Learned estimates of DFT results for real and hypothetical materials

Compound; Functional; Remark; Separation energy per unit area [J/m²]
bilayer PdInP2Se6; ML-r2SCAN+rVV10; this method failed a lab check; 0.275